These calculated values have been blurred a little, so none is exact.

For the 2D heterostructure PtSeTe/Mo0.25W0.75S2 (remark: this method failed a lab check: barrier for holes), the valence band offset ΔE_v (positive if lower in PtSeTe) at the approximate r2SCAN+rVV10 with HSE06 band edges level of theory is -1.30 eV.
With approximate r2SCAN+rVV10 with HSE06 band edges, the valence band offset ΔE_v (positive if lower in BiTeCl) for the 2D heterostructure bismuth tellurochloride/platinum dioxide (remark: this method failed a lab check: barrier for holes) is -1.47 eV.
The approximate r2SCAN+rVV10 with HSE06 band edges prediction for the valence band offset ΔE_v (positive if lower in SnS2) of the 2D heterostructure tin disulfide/bismuth selenide (remark: this method failed a lab check: barrier for holes) is about 1.2 eV.
The short answer is that the approximate r2SCAN+rVV10 with HSE06 band edges valence band offset ΔE_v (positive if lower in MgCl2) for the 2D heterostructure magnesium chloride/molybdenum disulfide (remark: this method failed a lab check: barrier for holes) is 2.84 eV.
The value we adopt for the approximate r2SCAN+rVV10 with HSE06 band edges valence band offset ΔE_v (positive if lower in MoTeS) of the 2D heterostructure MoTeS/gallium(II) sulfide (remark: this method failed a lab check: barrier for holes) is about -0.74 eV.
The approximate r2SCAN+rVV10 with HSE06 band edges value of the valence band offset ΔE_v (positive if lower in MoSe2) for the 2D heterostructure molybdenum diselenide/molybdenum disulfide (remark: this method failed a lab check: barrier for holes) is -0.8 eV.
In approximate r2SCAN+rVV10 with HSE06 band edges, the valence band offset ΔE_v (positive if lower in PtTeS) associated with the 2D heterostructure PtTeS/PtTeSe (remark: this method failed a lab check: barrier for holes) is 0.85 eV.
For the 2D heterostructure germanium monohydride/bismuth tellurobromide (remark: unreliable, as it has next to no gap; this method failed a lab check: barrier for holes), the valence band offset ΔE_v (positive if lower in GeH) expected from approximate r2SCAN+rVV10 with HSE06 band edges is about -1.34 eV.
Result for the 2D heterostructure bismuth selenide/tin diselenide (remark: this method failed a lab check: barrier for holes), approximate r2SCAN+rVV10 with HSE06 band edges level, valence band offset ΔE_v (positive if lower in Bi2Se3): -0.11 eV.
With approximate r2SCAN+rVV10 with HSE06 band edges, the valence band offset ΔE_v (positive if lower in PtTeS) for PtTeS on WSeTe (remark: unreliable, as it has next to no gap; this method failed a lab check: barrier for holes) is 1.32 eV.
If approximate r2SCAN+rVV10 with HSE06 band edges is used for HfSe3 on PtSe2 (remark: this method failed a lab check: barrier for holes), the resulting valence band offset ΔE_v (positive if lower in HfSe3) is about 0.1 eV.
Evaluating the valence band offset ΔE_v (positive if lower in SnSe) for the 2D heterostructure tin selenide/molybdenum disulfide (remark: this method failed a lab check: barrier for holes) with approximate r2SCAN+rVV10 with HSE06 band edges gives -1.50 eV.
Here the valence band offset ΔE_v (positive if lower in MoTeS) for MoTeS on PtSSe (remark: this method failed a lab check: barrier for holes) is given by approximate r2SCAN+rVV10 with HSE06 band edges as -0.06 eV.
Entry for the 2D heterostructure HfSSe/tungsten disulfide (remark: this method failed a lab check: barrier for holes): approximate r2SCAN+rVV10 with HSE06 band edges valence band offset ΔE_v (positive if lower in HfSSe) = about 0.6 eV.
The approximate r2SCAN+rVV10 with HSE06 band edges data give the valence band offset ΔE_v (positive if lower in BN) for the 2D heterostructure boron nitride/WSi2N4 (remark: this method failed a lab check: barrier for holes) as 0.95 eV.
In approximate r2SCAN+rVV10 with HSE06 band edges, the valence band offset ΔE_v (positive if lower in PtTeSe) associated with PtTeSe on WSe2 (remark: this method failed a lab check: barrier for holes) is 0.67 eV.
Question: For the 2D heterostructure WTeSe/PtSSe (remark: this method failed a lab check: barrier for holes), what is the valence band offset ΔE_v (positive if lower in WTeSe) in approximate r2SCAN+rVV10 with HSE06 band edges? Answer: about -0.55 eV.
